All results below come from a machine-learned surrogate that estimates what the named method would give; none is a calculation or measurement. Some random noise has been added.

The value we adopt for the ML-HSE06 binding energy (positive if they attract) (between neutral defects) of interstitial Mo next to interstitial O in diamond cubic Si (Fd-3m) is 0.66 eV.
If you need the E_bind for neutral pair from neutral constituents (positive if bound) for a complex of a C interstitial and Ru on the Ge site (C_i–Ru_Ge) in zinc-blende Si0.5Ge0.5 (ordered alloy phase), ML-HSE06 gives 1.7 eV.
For the impurity-modified work of separation for the interface between CuPd(110) and YVO₄(100) (zircon type) containing 1.2e15 atoms/cm² of B (remark: not checked against measurements), the ML-r²SCAN value is about 0.63 J m-2.
For Pt(001) bonded to PtCoO₂(011̄2) (delafossite type) with 0.89 ML of N in between (remark: this method has passed no lab check, and failed one on pairs that react), ML-r²SCAN+rVV10 gives the relaxed separation work as about 0.5 J m-2.
If ML-r²SCAN is used for C on the Si sublattice at the interface of Si(001) with an overlayer of Ga₂O₃ (remark: an idealized interface; a learned potential made the glass), the resulting dopant segregation energy (positive if the dopant prefers the semiconductor interior to every interface site) is -1.71 eV.
Checked the ML-r²SCAN segregation energy (minimum dopant energy over interface sites minus its energy within the semiconductor) for an extra Ti atom between lattice sites at the SiGe(001) face beneath a layer of Hf₀.₇Al₀.₃O₁.₅₉N₀.₁₈ (remark: an idealized interface; a learned potential made the glass) and got -1.3 eV.
For the V₃Ge/Si(110) interface with the vanadium interstitial (remark: an idealized interface), we find the ML-r²SCAN interface segregation energy (lowest-energy interface site minus semiconductor bulk site) to be about -2.90 eV.
What does ML-HSE06 give for the binding energy of the complex for neutral pair from neutral constituents (positive means attraction) of Bi on Si's site next to interstitial C in diamond cubic Si (Fd-3m)? 1.0 eV.
Applied to an interface holding P at 0.86 monolayer coverage between Pb(111) and Ta-terminated Ta₂AlC(0001) (211 MAX type) (remark: not checked against measurements), ML-r²SCAN gives the interfacial work of separation (both surfaces relaxed, impurity retained by the one that binds it more strongly) as 0.4 J m-2.
With ML-r²SCAN, the bulk-to-interface transfer energy (dopant energy at the best interface site minus that in the semiconductor) for Te on a host lattice site at the plane of contact between Ga₀.₇La₀.₃O₁.₅ and Si(001) (remark: an idealized interface; a learned potential made the glass) is about -1.0 eV.
The ML-r²SCAN data give the dopant segregation energy (positive if the dopant prefers the semiconductor interior to every interface site) for interstitial Co at the junction of ZrGe (FeB type) and SiGe(001) (remark: an idealized interface) as -2.7 eV.
The ML-HSE06 prediction for the binding energy (positive if they attract) (between neutral defects) of the Co_Ge-B_Si associate in zincblende SiGe (F-43m, No. 216, chemically ordered alloy) is about 0.1 eV.
Using ML-HSE06, we find that the pair binding energy (neutral defects, > 0 is attractive) for a Pd_i-Sc_i pair in Si-I is 1.9 eV.
Within the ML-r²SCAN+rVV10 approximation, the separation energy per unit area (after relaxation, impurity kept on the side that minimizes the energy) for W(110) in contact with NbB(010) (CrB type) across an interface containing F at 7.2 atoms per nm² (remark: this method has passed no lab check, and failed one on pairs that react) takes the value about 1.6 J m-2.
With ML-r²SCAN, the best-site segregation energy for interstitial F at the interface of Si(111) with an overlayer of ReSi (remark: an idealized interface) is -1.48 eV.
Based on ML-HSE06, the binding energy (positive if they attract) (between neutral defects) for a complex of a Li substitutional on Ti and a Ti vacancy (Li_{Ti}–V_{Ti}) in anatase (TiO2) is estimated at -0.69 eV.
For reference, the ML-r²SCAN segregation energy per dopant atom for the Se-on-Si substitution at the boundary between Si(110) and a film of HfMo₂ (relaxed from COD 1522747) (remark: an idealized interface) is -3.2 eV.
We consider a single Al interstitial at the junction of YRh (relaxed from COD 2310893) and Si(001) (remark: an idealized interface), for which the ML-r²SCAN segregation energy (minimum dopant energy over interface sites minus its energy within the semiconductor) is about -3.1 eV.
